Q: What does ML-r2SCAN with HSE06 band edges give for a ScGe/CdZnTe₂ (110) Schottky contact (remark: this method failed a lab check)?
A: The electron barrier is 0.37 eV.

Q: What does ML-DFT (r2SCAN) give for amorphous Ba₂₈.₂Si₁₄.₅O₅₇.₃ (remark: a learned potential made the glass)?
A: The static dielectric constant is 13.4.

Q: What does ML-DFT (r2SCAN) give for Sn₂InSeS₂ [Cc, no. 9]?
A: The shear modulus is 11.7 GPa.

Task: estimate the ML-DFT (r2SCAN) result for an isolated S impurity in fcc Pt.
Answer: heat of solution from its element 1.76 eV

Task: estimate the ML-r2SCAN with HSE06 band edges result for a Dy/ZnO (000-1) Schottky contact (remark: this method failed a lab check; 4f levels left out).
Answer: electron barrier -0.11 eV

Q: What does ML-DFT (r2SCAN) give for the (10-10) surface of Sc2Ti13N8O [P3]?
A: The work function is 3.35 eV.

Task: estimate the ML-r2SCAN with HSE06 band edges result for a CuTe/GaN (000-1) Schottky contact (remark: this method failed a lab check).
Answer: electron barrier 1.98 eV

Task: estimate the ML-DFT (r2SCAN) result for a neutral N vacancy in Bi4Ti12N9 [C2/m] (N-rich).
Answer: defect formation energy 3.44 eV

Task: estimate the ML-hybrid DFT (HSE06) result for Ba₃Yb₂O₅Se [P4/mmm, no. 123].
Answer: estimated band gap 3.27 eV

Q: What does ML-DFT (r2SCAN) give for the (001) surface of VPt5Si [P4/mmm]?
A: The surface energy is 1.76 J/m2.

Q: What does ML-DFT (r2SCAN) give for Cs2Al3Tl2F13 [R-3m]?
A: The shear modulus is 20.5 GPa.

Task: estimate the ML-DFT (r2SCAN) result for the (101) surface of Zr8AgGe7Pd4 [P4/mbm].
Answer: work function 4.07 eV

Q: What does ML-DFT (r2SCAN) give for amorphous Al₁₈Si₁₅.₈Sr₃.₈O₆₂.₄ (remark: a learned potential made the glass)?
A: The formation energy is -3.08 eV/atom.

Q: What does ML-r2SCAN+D4 give for NaSn₃Se₆ [P2₁/m, no. 11]?
A: The shear modulus is 12.4 GPa.

Task: estimate the ML-r2SCAN+rVV10 result for the ML PtS₂/Mg (0001) interface.
Answer: unrelaxed work of separation 2.00 J/m²

Task: estimate the ML-r2SCAN+rVV10 result for K₂TlI₃ [Pmmn, no. 59].
Answer: estimated band gap 3.53 eV

Q: What does ML-DFT (r2SCAN) give for CaInCrSe4 [Imma] (remark: without LO-TO splitting)?
A: The top optical phonon is 269 cm-1.

Task: estimate the ML-r2SCAN+rVV10 with HSE06 band edges result for the Fm-3m Al (110)/R-3c NdAlO₃ (10-11) interface (remark: this method failed a lab check; 4f levels left out).
Answer: electron barrier 1.34 eV

Task: estimate the ML-DFT (r2SCAN) result for ErH₂(BH₄) [Ibam, no. 72].
Answer: electronic permittivity 4.80

Task: estimate the ML-RPBE result for the (11-20) surface plane of InAsS₃ [R3m, no. 160].
Answer: adsorption energy of H by RPBE 0.23 eV

Q: What does ML-DFT (r2SCAN) give for a ScAu/ZnSe (001) Schottky contact?
A: The interface energy is -0.51 J/m².

Q: What does ML-DFT (r2SCAN) give for a-SiO₂/a-HfO₂ (Th oxide layer) (remark: a learned potential made the glass; this method failed a lab check; the HfO2 is largely crystalline)?
A: The threshold shift is -0.413 V.

Q: What does ML-r2SCAN+U give for Be₂₄Cd₇VS₃₂ [Pm-3m, no. 221]?
A: The bulk modulus is 85 GPa.

Task: estimate the ML-r2SCAN+rVV10 result for amorphous (Y₀.₉₃Al₀.₀₇)₂O₃ (remark: a learned potential made the glass).
Answer: formation energy -3.76 eV/atom